These calculated values have been blurred a little, so none is exact.

In approximate HSE06, the 3D migration barrier associated with C migration by the interstitial mechanism in GaAs (F-43m, zinc-blende, charge 0, unpaired electrons: 2) (remark: The search reached its limit of time before it had tried every likely hop, so a lower path is likelier than usual; If the spin changes on the way, to 0 unpaired electrons, the barrier in r2SCAN could be as low as 0.86 eV; If the spin changes on the way, to 0 unpaired electrons, the barrier in HSE06 could be as low as 0.87 eV) is about 1.3 eV.
What does approximate r²SCAN+rVV10 give for the interfacial work of separation of Cmcm NiB (110) on a P-3m1 Er2O2Se (01-11) substrate (remark: this method failed a lab check: work of separation)? 1.74 J/m².
As for the H-decorated Ir Σ5(210) grain boundary (2-fold cell, one H atom in interstitial void 1 and one in void 2), the grain boundary segregation energy per defect with approximate r²SCAN (VASP, on a learned potential's structure, coarse mesh) comes out at about -0.81 eV.
Result for the complex formed by a substitutional lanthanum impurity at the hafnium site and a substitutional lanthanum impurity at the hafnium site (La_Hf–La_Hf) in ferroelectric orthorhombic HfO2, approximate HSE06 level, complex binding energy (positive = bound) for neutral pair from neutral constituents: about 0.3 eV.
The predicted metastable E_CBM - E(4+/3+) for a substitutional carbon impurity at the oxygen site (C_O) in hexagonal La2O3 (remark: the host may rearrange around C_O(+4)), using approximate HSE06, is about 2.22 eV.
This section concerns S for Ge in plane 3 (site 6, with 1 Ge and 3 Si as neighbours) at a contact of amorphous Ti0.50(Si,Ge)0.50 on Si0.5Ge0.5, wide sample 7, whose E_seg (bulk → site) in approximate r²SCAN (VASP, relaxed, force limit: 0.01) is about -1.48 eV.
For reference, the approximate r2SCAN three-dimensional diffusion barrier (upper limit) for Co migration by the interstitial mechanism in GeO2 (P42/mnm, rutile, charge +3) (remark: At the highest saddle the closed shell isn't the lowest electronic state; If the spin changes on the way, to 4 unpaired electrons, the barrier in r2SCAN in the smaller cell could be as low as 1.75 eV; If the spin changes on the way, to 2 unpaired electrons, the barrier in r2SCAN could be as low as 1.59 eV; If the spin changes on the way, to 2 unpaired electrons, the barrier in HSE06 could be as low as 1.46 eV) is about 3.22 eV.
